Surrogate-model predictions

theta-Al2O3, complex formed by a substitutional boron impurity at the aluminum site and a substitutional zirconium impurity at the aluminum site by ML-estimated HSE06 (remark: shallow levels aren't counted) => (0/+) defect level above the top of the valence band 5.16 eV